# Estimates from a network trained on simulations for real and hypothetical materials (not calculations)

ML-r2SCAN+rVV10 run on MnCd6GeCl16 (P-1) finished: electron effective mass = 0.55 electron masses
ML-r2SCAN+rVV10 run on CsMgSbSe₃ (#36) finished: electron effective mass = 0.43 electron masses
ML-r²SCAN run on Zn3(AsO4)2·4H2O (P-1) finished: electron effective mass = 0.43 electron masses
ML-r2SCAN+rVV10 run on CsHoTe₂ (#166) finished: electron effective mass = 0.44 electron masses
ML-r²SCAN run on ZrSb12O20 (I23) finished: electron effective mass = 1.04 electron masses
ML-r²SCAN run on matlockite-type BrFPb finished: electron effective mass = 0.42 electron masses
ML-r²SCAN run on MgSc2NbO5N (P1) finished: electron effective mass = 3.7 electron masses
ML-r2SCAN+rVV10 run on CsRbSSnTe₂ (#12) finished: electron effective mass = 0.72 electron masses
ML-r2SCAN+U run on O₈ReSc₂ (#50) finished: electron effective mass = 3.4 electron masses
ML-r2SCAN+rVV10 run on Bi₂ClRhS₄ (#12) finished: electron effective mass = 0.44 electron masses
ML-r2SCAN+U run on NiO₅Zn₄ (#12) finished: electron effective mass = 0.247 electron masses
ML-r2SCAN+rVV10 run on HgI₄LiNa (#141) finished: electron effective mass = 0.38 electron masses